| crystal | space group | system | functional | result |
|---|---|---|---|---|
| rhombohedral RbW6Se7 | R-3 | (10-11)-oriented surface | ML-RPBE | CO adsorption energy (RPBE) -1.13 eV |
| orthorhombic ordered MgSe0.5S0.5 | Pnma | temperature: 300 | ML-r2SCAN meta-GGA | Tr(κ_L)/3 of the isotopically pure material at room temperature (BTE, r2SCAN functional) 4.6 W/mK |